α-FeSi2/AlGaSb2(110) was studied in ML-r2SCAN meta-GGA, where its interfacial energy equals 1.59 J/m2.